Output of a DFT surrogate for real and hypothetical materials:

Calculations on Mo3B2(201) [P4/mbm] on top of Sr2NBr(10-14) [R-3m] with ML-r2SCAN+rVV10 with HSE06 band edges (remark: this method failed a lab check) yield a Schottky barrier to the conduction band of 1.15 eV.